Surrogate-model predictions

With surrogate r2SCAN+rVV10, we obtain for the interface between Cu(111) and SrVO3(110) (remark: this method has passed no lab check, and failed one on pairs that react) a work of separation of 1.09 J m-2.
Calculations on Ta3AlC2(0001) on a Ba4Ta2O9(0001) substrate with surrogate r2SCAN+rVV10 (remark: this method failed a lab check: work of separation) yield a work of separation of 0.67 J m-2.
Calculations on GdNbO4(010) on an As2SO6(001) substrate with surrogate r2SCAN+rVV10 yield a work of separation of 0.41 J m-2.
With surrogate r2SCAN+rVV10, we obtain for Cu(111) on a LaSn3(100) substrate a work of separation of 2.18 J m-2.